Properties predicted by machine learning for known or invented materials (not simulated directly)

crystal	space group	case	functional	remark	result
tetragonal N2 Sc1 Y1	P4/nmm	-	ML-HSE	-	predicted band-gap energy 0.89 eV
amorphous Ge30Ga8Te62	-	-	an ML model of a learned potential	-	ρ 5.31 g cm⁻³
melt-quenched amorphous Si₅₂S₄₈ (at.%)	-	-	ML-r²SCAN	a learned potential made the glass	dielectric constant κ (static) 6.88
cubic Ag2 Cl8 Ir1 Na1	P4̄3m	-	ML-r2SCAN+rVV10	-	predicted band-gap energy 0.00 eV
tetragonal Cu1 Ga1 Pd2 (111) surface	P4/mmm	-	ML-r²SCAN	-	WF 4.81 eV
triclinic As2 Ba1 Hf1 O8	P1	neutral As-site vacancy, As-rich	ML-r²SCAN	-	E_f 8.41 eV
a-SiO₂/a-HfO₂ (oxide layer: 75% Dy + 25% Sm)	-	-	ML-r²SCAN	a learned potential made the glass; this method failed a lab check; the HfO2 is largely crystalline	threshold-voltage change (ΔVTH) -0.415 V
triclinic Cr2 O11 Si4	P1̄	-	ML-r2SCAN+U and HSE06	-	εs 5.44
orthorhombic Cl3 F3 Fe1 Ga1	Aea2	-	ML-r2SCAN+U+rVV10	-	heat of formation -1.89 eV/atom
tetragonal Ir1 Pd2 Zn5	I4/mmm	Pd vacancy diffusion, path: the easiest	ML-r2SCAN on a learned potential's paths	-	diffusion barrier 1.54 eV
Al0.75Ga0.25As0.1875P0.5625Sb0.25/GaAs0.1875Sb0.8125 on InAs0.4375P0.5625(001)	-	-	ML-HSE06+SOC	this method failed a lab check	valence band offset ΔEv (positive if lower in GaAs₀.₁₈₇₅Sb₀.₈₁₂₅) -0.64 eV
tetragonal Be4 Po1 Te3	I4̄2m	interstitial F	an ML model of the study of a defect (r2SCAN+rVV10, against HSE06's band edges)	further charges may be stable	ΔHf of the defect at EF = E_VBM + Eg/2 in its most favorable growth limit 1.90 eV
rhombohedral Ca1 Cd2 In3 O3 P3	R3m	Ag atom occupying an In lattice site, in the growth that favours it most	ML-r2SCAN+rVV10 with HSE06 band edges	further charges may be stable	ΔHf (EF = E_VBM + Eg/2) 2.05 eV
monoclinic Mn2 O6 Ti1	C2/m	-	ML-r2SCAN+U+rVV10 and HSE06	-	εs 29.3
rhombohedral Rh1 Ru1 Y3	R3	-	ML-r²SCAN	-	shear elastic modulus 24.3 GPa
tetragonal Pd1 Ta6 V1 (001) surface	I4/mmm	-	ML-r²SCAN	-	WF 3.97 eV